Estimated by a model fitted to DFT

formula; case; functional; result
low quartz (silica); Hf-C pair (Hf_Si–C_i); ML-estimated HSE; binding energy (positive if they attract) (Hf_Si(0) + C_i(+1) → Hf_Si–C_i(+1)) 0.47 eV
tetragonal strontium titanate; N-Si pair (N_O–Si_O); ML-estimated HSE; binding energy (positive if they attract) (between neutral defects) 1.63 eV